Neural-network predictions for materials that may not exist (not simulated directly).

Fr2SnCl6 (Fm-3m) by ML-r2SCAN+rVV10 and r2SCAN → electron polaron mass 1.04 m_e
Li2NbV5Sb2O16 (P4bm) by ML-HSE06 → estimated least direct gap 2.32 eV